# Approximate values from a learned model (not calculations)

[ML-r²SCAN] MgAl4SiAs6 [P-421m], at 300 K: isotopically pure lattice thermal conductivity = 40 W/(m K)